According to ML-r2SCAN meta-GGA, the (221) surface of Sc3SnC in Pm-3m has a work function of 3.19 eV. At the ML-r2SCAN+rVV10 level, Sb28Te57S15 glass (at.%) (remark: a learned potential made the glass) shows a formation energy of -0.01 eV/atom. At the ML model of a learned potential level, Ge33Se45S22 glass (at.%) shows a density of 3.50 g/cm³. According to ML-r2SCAN meta-GGA, glassy W66Fe34 (at.%) (remark: a learned potential made the glass) has a formation energy of 0.39 eV/atom. According to ML-r2SCAN+rVV10 with HSE06 band edges, Gd_K in Ca2 K2 Se6 U1 in C2/m (remark: further charges may be stable; 4f levels left out) has a transition level above valence band (+1/0) of 1.69 eV. According to an ML model of a dielectric-dependent hybrid+SOC, the β-Al0.25In0.25Ga1.5O3/β-Ga1.5Al0.5O3 heterojunction, pseudomorphic on β-AlGaO3(001) (remark: this method failed a lab check) has a hole barrier from the first layer into the second of 0.05 eV. At the ML-HSE06 hybrid DFT level, the (10-10) surface of Ra3NiSb2O9 in P63/mmc (from the bulk band edges) shows an ionization energy of 5.57 eV. At the ML-r2SCAN+rVV10 with HSE06 band edges level, Ta_V in Cu3 Te4 V1 in P-43m (at the chemical potential limit most favorable to the defect) (remark: further charges may be stable) shows a formation energy with Fermi level in mid gap of 0.07 eV. At the ML-r2SCAN on a learned potential's paths level, Mg_i migration in Mg1 O3 Sn1 in R-3 (ion charge: 2, path: the easiest) shows a migration barrier of 2.63 eV. At the ML-r2SCAN meta-GGA level, the TiS–4H-SiC (000-1) interface shows an interface energy of 1.49 J/m². At the ML-r2SCAN meta-GGA level, Al2 Co4 Fe1 Ti1 in P-62m shows a plasma frequency of 2.74 eV. At the ML-r2SCAN meta-GGA level, B2 Ba1 Pt1 S6 in P1 (remark: without LO-TO splitting) shows a top optical phonon of 752 cm-1. According to ML-r2SCAN meta-GGA, a dilute La solute in Ta in Im-3m has a heat of solution from its element of 2.89 eV. According to ML-r2SCAN with HSE06 band edges, Ta_Sn in Cu2 S4 Sn1 Zn1 in Pmn21 (remark: further charges may be stable) has a transition level above valence band (0/-1) of 1.24 eV. At the ML-r2SCAN meta-GGA level, Ag2 Ga4 La1 Rh1 in R-3m shows an energy of formation of -0.42 eV/atom. According to ML-r2SCAN with HSE06 band edges, Cd_Si in As3 Cd2 P1 Si2 in C2 (at the chemical potential limit most favorable to the defect) (remark: further charges may be stable) has a formation energy with Fermi level in mid gap of 1.19 eV. According to ML-HSE06 on a learned potential's paths, O vacancy hopping in Bi1 Gd17 O27 in P3 (ion charge: -2, path: the easiest) has a migration barrier of 0.81 eV. According to ML-r2SCAN+rVV10, Al14As31Te55 glass (at.%) (remark: a learned potential made the glass) has a Young's modulus of 22.3 GPa. According to ML-r2SCAN+rVV10 with HSE06 band edges, Cu3Au (111) in contact with ThO2 (110) has an electron barrier of 3.48 eV. According to ML-r2SCAN with HSE06 band edges, V3Ge on InAs(110) (remark: this method failed a lab check) has an electron barrier of -0.45 eV. According to ML-r2SCAN meta-GGA, the Co1 Ti5 W4 (100) surface in P4/mmm has an adsorption energy of OH by r2SCAN of -2.27 eV. At the ML-HSE06+SOC level, the Hg0.4375Mg0.5625S0.5Se0.5/Ga0.625In0.375Sb heterojunction, pseudomorphic on InP(001) (remark: this method failed a lab check) shows a hole barrier from the first layer into the second of -2.01 eV. At the ML-r2SCAN meta-GGA level, Au3 Rh5 in Cmmm shows an energy of formation of 0.13 eV/atom. According to ML-r2SCAN with HSE06 band edges, v_F in F4 Li1 Y1 in C2/c (at the chemical potential limit most favorable to the defect) (remark: further charges may be stable) has a formation energy with Fermi level in mid gap of -1.50 eV.